Surrogate-model predictions

According to ML-r2SCAN+rVV10, Cmcm ScGe2(010) on I4/mmm Gd2BiO2(103) has a work of separation (WoS) of 1.65 J/m².
At the ML-r2SCAN+rVV10 level, BaZnF4 (010) deposited on BAs (110) shows a work of separation (WoS) of 0.35 J/m².
At the ML-r2SCAN+rVV10 level, Co2MnSn (110) deposited on Cs2O (10-14) (remark: this method failed a lab check: work of separation) shows a work of separation (WoS) of 0.93 J/m².
At the ML-r2SCAN+rVV10 level, Sc2O2S (0001) deposited on InN (0001)B shows a work of separation (WoS) of 1.7 J/m².